Please note that all values here are machine-learned estimates of the indicated method's results, not actual calculations or measurements. Some random noise has been added.

This section concerns the Rh(001)/β-gallia-type Ga2O3(100) stack with a sheet density of 1.4e15 S atoms per cm² between the layers (remark: not checked against measurements), whose relaxed separation work (lower of the values for leaving the impurity on the film or on the substrate) in ML-predicted r2SCAN is 0.0 J/m².
Within ML-predicted r2SCAN, the minimum segregation energy (interface minus semiconductor interior, at the most favourable site) for an interstitial Cl atom at the junction of amorphous Ti0.6Zn0.4O1.6 and SiGe(001) (remark: an idealized interface; a learned potential made the glass) comes to about -4.12 eV.
The ML-predicted HSE06 number for the complex binding energy (sum of the two neutral formation energies minus that of the neutral pair) of Si (Fd-3m) containing substitutional Co on the Si site and F occupying one Si site as nearest neighbours is 2.0 eV.
In the case of Na at an interstitial site in the interfacial region of Zr/Ge(001) (remark: an idealized interface), the segregation energy (energy change on moving the dopant from inside the semiconductor to its most stable interface site) from ML-predicted r2SCAN is -1.92 eV.
As for the In(101)/rhombohedral MoB2-type MoB2(10-14) interface after the addition of F impurities at 6.4e14 cm⁻² (remark: not checked against measurements), the relaxed work of adhesion with ML-predicted r2SCAN comes out at 0.8 J/m2.
ML-predicted r2SCAN relaxed separation work (lower of the values for leaving the impurity on the film or on the substrate) for In(101) on TiSi-ended Ti5Si3(10-11) (Mn5Si3 structure) with a sheet density of 1.4e15 N atoms per cm² where the two meet (remark: not checked against measurements): about 0.9 J/m2.
Checked the ML-predicted HSE06 binding energy for a defect pair in SiGe, ordered as zinc blende (the real alloy is random) with As substituting for Ge next to the Ni_Si substitutional defect (remark: all defects neutral) and got 1.8 eV.
Within the ML-predicted HSE06 approximation, the stepwise interstitial binding energy for the defect in silicon made by adding the N interstitial to a vacancy whose nearest neighbours include four Ge (remark: all defects neutral) takes the value 2.9 eV.
System: a layer of Al3Sc(111) on a substrate of rock salt-type TaN(001) with 4.2 atoms of S per square nanometre sandwiched between them (remark: this method has passed no lab check, and failed one on pairs that react); functional: ML-predicted r2SCAN+rVV10; work of separation (relaxed, with the impurity staying on whichever surface gives the lower energy): about 0.7 J/m2.
Method: ML-predicted HSE06; property: cluster binding energy (isolated neutral vacancy and dopants minus the neutral cluster); structure: a dopant-vacancy complex of composition BeSb3V in Si; value: 6.1 eV.
In ML-predicted r2SCAN+rVV10, the relaxed interfacial work of separation associated with Mo(110) on TaN-ended ε-Fe2N-type Ta2N(10-11) with 7.8 B atoms per square nanometre between them (remark: this method has passed no lab check, and failed one on pairs that react) is about 3.6 J/m2.
